Surrogate-model predictions for materials that may not exist

Compound & Space group & Case & Functional & Result \\
\hline
Sb & R-3m, no. 166 & single iron impurity atom & ML-r²SCAN+rVV10 & enthalpy of solution from the pure element 1.74 eV \\
LiCeBr5 & C2/c, no. 15 & - & ML-r²SCAN+rVV10 & mh* 3.18 m_0 \\